{"compound": "4H-SiC covered by a-Zr0.8Al0.2O1.38N0.35", "method": "ML-r²SCAN with hybrid band edges", "remark": "a learned potential made the glass; this method failed a lab check", "electron barrier height [eV]": 0.0}
{"compound": "Ga2AsP covered by a-Si0.8Be0.2O1.8", "method": "ML-r²SCAN with hybrid band edges", "remark": "a learned potential made the glass; this method failed a lab check", "electron barrier height [eV]": 3.5}